We used a machine-learned model to estimate what the named method would give for every value below; these are not calculations or measurements. Some random noise has been added.

For a system consisting of the Al monovacancy and the Co_Al substitutional defect side by side in α-Al2O3, the estimated HSE06 complex binding energy (sum of the two neutral formation energies minus that of the neutral pair) is 1.09 eV.
For the complex formed when interstitial Cu joins the vacancy-dopant cluster In2V in Ge (Fd-3m), the sequential binding energy (energy with which the preformed neutral cluster holds one further neutral interstitial) expected from estimated HSE06 is 2.4 eV.
Question: For the complex formed when the Ti_i defect joins the vacancy-centred In2V cluster in germanium, what is the sequential binding energy (energy with which the preformed neutral cluster holds one further neutral interstitial) in estimated HSE06? Answer: 2.26 eV.
Based on estimated r2SCAN, the relaxed film-substrate work of separation for the Ru(0001)-on-SnO2(110) (rutile structure) interface carrying Cl at a dose of 9.3e14 cm^-2 (remark: not checked against measurements) is estimated at 0.0 J/m².
Here the binding energy for the 1NN complex of the Se_Si substitutional defect with a single Ni atom replacing Ge in SiGe, ordered as zinc blende (the real alloy is random) (remark: all defects neutral) is given by estimated HSE06 as 2.06 eV.
Note that the estimated r2SCAN work of separation (relaxed separated slabs minus the joined interface, per unit area, with the impurity on its preferred side) for Ti(0001) in contact with Ti-ended Ti5Si3(10-11) (Mn5Si3 structure) across an interface containing 1.2e15 atoms/cm² of C (remark: not checked against measurements) is 3.55 J/m2.
Estimated r2SCAN+rVV10 | the Os(0001)/rutile-type TiO2(100) interface after the addition of F at a dose of 7.4e14 cm^-2 (remark: this method failed a lab check: a work of adhesion's change between two substrates) | separation energy per unit area (after relaxation, impurity kept on the side that minimizes the energy) | 2.13 J/m2
The estimated r2SCAN+rVV10 result for the interfacial work of separation (both surfaces relaxed, impurity retained by the one that binds it more strongly) of La(001) on Nb2C(01-11) (anti-CdI2 structure) with Mg impurities at 1.2e15 cm⁻² trapped beneath the film (remark: this method has passed no lab check, and failed one on pairs that react) is 1.76 J/m2.
Entry for vanadium substituting for Ce in the first coordination shell of one Cu atom in place of a host Ce atom in CeO2: estimated HSE06 pair binding strength (energy by which the neutral pair lies below its separate neutral constituents) = about 3.0 eV.
For reference, the estimated r2SCAN segregation energy (best interface site versus semiconductor bulk, negative values favour pile-up) for an interface between amorphous Dy2O3 and SiGe(001) containing a substitutional Sb atom (remark: an idealized interface; a learned potential made the glass) is 0.01 eV.
Method: estimated r2SCAN; property: segregation energy (minimum dopant energy over interface sites minus its energy within the semiconductor); structure: a substitutional In atom at the plane of contact between NiSi2 and Ge(001) (remark: an idealized interface); value: about -0.6 eV.
For substitutional C on the Ge site with a single Na interstitial as its nearest neighbour in germanium, estimated HSE06 gives the pair binding energy (neutral charge states, negative if unbound) as 0.5 eV.
For a dopant-vacancy complex of composition SeV in germanium after capturing an interstitial N atom (remark: all defects neutral), the stepwise interstitial binding energy at the estimated HSE06 level of theory is 3.0 eV.
As for an extra F atom between lattice sites with a substitutional Nb atom as its nearest neighbour in silicon, the neutral-pair binding energy with estimated HSE06 comes out at 2.28 eV.
For a system consisting of the Au-on-Cd substitution and La substituting for Cd on neighbouring sites in CdTe, the estimated HSE06 pair binding strength (energy by which the neutral pair lies below its separate neutral constituents) is about 1.5 eV.
